1. Sc5AgSe8 (P-42m, no. 111): ML-r²SCAN+rVV10 F_vib(600 K) -171 meV/atom